Q: What does ML-r2SCAN+rVV10 give for a NiSi<sub>2</sub>(110) contact to single-layer SnO?
A: The unrelaxed work of separation is 0.9 J/m².

Q: What does ML-r2SCAN+rVV10 give for monolayer HfSe2 on Ti2CCl2?
A: The unrelaxed work of separation is 0.2 J/m².

Task: estimate the ML-r2SCAN+rVV10 result for monolayer MoSi2N4 on Ru(0001).
Answer: unrelaxed work of separation 0.5 J/m²

Q: What does ML-r2SCAN+rVV10 give for a ZrN(100) contact to single-layer PtTe<sub>2</sub>?
A: The unrelaxed work of separation is 1.4 J/m².

Task: estimate the ML-r2SCAN+rVV10 result for a Ru(10-10) contact to single-layer GeSe.
Answer: unrelaxed work of separation 3.9 J/m²

Q: What does ML-r2SCAN+rVV10 give for a PdTe<sub>2</sub> contact to single-layer GaSe?
A: The unrelaxed work of separation is 0.2 J/m².

Q: What does ML-r2SCAN+rVV10 give for a VSe<sub>2</sub> contact to single-layer α-In<sub>2</sub>Se<sub>3</sub> (octahedral In down)?
A: The unrelaxed work of separation is 0.2 J/m².

Q: What does ML-r2SCAN+rVV10 give for monolayer Bi2Te3 on In(001)?
A: The unrelaxed work of separation is 0.4 J/m².

Q: What does ML-r2SCAN+rVV10 give for a Pt(111) contact to single-layer ZrS<sub>3</sub>?
A: The unrelaxed work of separation is 1.4 J/m².

Q: What does ML-r2SCAN+rVV10 give for an Ir(110) contact to single-layer MoSSe (Se side down)?
A: The unrelaxed work of separation is 1.7 J/m².

Q: What does ML-r2SCAN+rVV10 give for a WSi<sub>2</sub>(110) contact to single-layer Sb<sub>2</sub>Te<sub>3</sub>?
A: The unrelaxed work of separation is 1.4 J/m².

Task: estimate the ML-r2SCAN+rVV10 result for monolayer Sb2Te3 on Nb(110).
Answer: unrelaxed work of separation 3.7 J/m²